# ML estimates for materials that may not exist (not calculations)

ML-r²SCAN gives RbCuO [No. 139] a r²SCAN energy gap without spin-orbit interaction of 1.5 eV. ML-r²SCAN gives Cu2PdAu [No. 119] a minimum plasma frequency of 6.9 eV.